{"compound": "Pd(111) on SnO(001) (litharge structure)", "method": "ML-r2SCAN+rVV10 with HSE06 band edges", "electron barrier [eV]": -0.07}
{"compound": "Cu3Au(111)–polar orthorhombic hafnia-type ZrO2(100) interface", "method": "ML-r2SCAN+rVV10 with HSE06 band edges", "electron barrier [eV]": 1.45}
{"compound": "TiN(001)–BeAl2O4(100) interface", "method": "ML-r2SCAN+rVV10 with HSE06 band edges", "electron barrier [eV]": 4.29}
{"compound": "Rh(001) on TeO2(101) (paratellurite structure)", "method": "ML-r2SCAN+rVV10 with HSE06 band edges", "electron barrier [eV]": 2.00}
{"compound": "Pt(111)–zinc blende-type BN(110) interface", "method": "ML-r2SCAN+rVV10 with HSE06 band edges", "electron barrier [eV]": 3.25}
{"compound": "Ce(001)–ZnF2(110) interface", "method": "ML-r2SCAN+rVV10 with HSE06 band edges", "electron barrier [eV]": 0.71}
{"compound": "Fe(110)–YF3(010) interface", "method": "ML-r2SCAN+rVV10 with HSE06 band edges", "electron barrier [eV]": 3.59}
{"compound": "Ce(001)–LiAlO2(100) interface", "method": "ML-r2SCAN+rVV10 with HSE06 band edges", "electron barrier [eV]": 1.33}
{"compound": "Ni(111)–BaO(110) interface", "method": "ML-r2SCAN+rVV10 with HSE06 band edges", "electron barrier [eV]": 0.81}
{"compound": "Al(001)–KTaO3(110) interface", "method": "ML-r2SCAN+rVV10 with HSE06 band edges", "electron barrier [eV]": -0.55}
{"compound": "Ce(001)–SrF2(110) interface", "method": "ML-r2SCAN+rVV10 with HSE06 band edges", "electron barrier [eV]": 1.93}
{"compound": "Cu(001)–NaTaO3(001) interface", "method": "ML-r2SCAN+rVV10 with HSE06 band edges", "electron barrier [eV]": 0.19}
{"compound": "Pt3Sn(111) on BaWO4(001) (scheelite structure)", "method": "ML-r2SCAN+rVV10 with HSE06 band edges", "electron barrier [eV]": 2.59}
{"compound": "Ta(110)–Pb-terminated PbTiO3(100) interface", "method": "ML-r2SCAN+rVV10 with HSE06 band edges", "electron barrier [eV]": 0.49}
{"compound": "Bi(0001)–Ta2O5(111) interface", "method": "ML-r2SCAN+rVV10 with HSE06 band edges", "electron barrier [eV]": 1.08}
{"compound": "Pt3Sn(111)–MgWO4(−111) interface", "method": "ML-r2SCAN+rVV10 with HSE06 band edges", "electron barrier [eV]": 1.13}